ML estimates for materials that may not exist (not calculations).

Hf(0001) on rutile-type RuO₂(100) was studied in ML-r²SCAN+rVV10 (remark: this method failed a lab check), where its work of interfacial separation per unit area equals 6.09 J m⁻².

Within ML-r²SCAN, antimony dissolved at low concentration in Al in Im-3m is found to have a solution energy E_sol (elemental solute reference) of 1.37 eV.

Within ML-r²SCAN+rVV10, Bi(0001) on tugarinovite-type MoO₂(010) (remark: this method failed a lab check) is found to have a work of interfacial separation per unit area of 0.37 J m⁻².

Within ML-r²SCAN, HoYPd₂Ge₂ in Cmmm (remark: 4f levels left out) is found to have an estimated E_g of 0.00 eV.